Estimates, from a fitted model

For each compound: ML-estimated band gap energy [eV]; ML-estimated hardness [HV]
Li0.03Na0.97AlO2 = 6.22 541
Ba3Zr2Se7 = 0.85 220
Si0.89Co0.11C = 2.65 2600
VSr1.6Ba0.4BiO6 = 2.80 380
SnS5.3P2O0.7 = 2.42 140
MnBiAsO5 = 2.67 370
CeIn2.95Ga0.05S6 = 1.21 270
Rb6MgS4 = 2.93 90